Estimates, from a fitted model

For each compound: ML-estimated compression modulus [GPa]; ML-estimated thermal conductivity [W/(m K)]; ML-estimated Debye temperature [kelvins]
Cr0.75Fe0.25Sb2 87 2.6 287
Ge$_{0.66}$Sn$_{0.34}$Te 33.9 1.0 189
Co2W3N 350 7.2 379
tetragonal KEuFe$_{4}$Sb$_{4}$ (#123) 42.3 2.2 213
Cu1.92O0.78F0.03N0.27 101 2.7 237
Nd4Fe2Ir2O13 169 3.0 366
K$_{6}$Sc$_{4}$O$_{9}$ 76 3.5 445
Cl4DyRb 19.4 1.0 169
Ge5Ir3Zr2 181 3.6 318
AsNiSm4 56 1.1 203
BeRuF$_{6}$ 16.2 2.6 303
DyEr$_{3}$Ir$_{4}$O$_{14}$ 196 3.4 360
CaRu4P12 (Im-3) 172 7.5 581
Fe1.4Pd0.6 142 48 341
HoMn$_{6}$GaSn$_{5}$ 74 6.8 317
Fe$_{0.98}$Ni$_{0.02}$ 157 73 459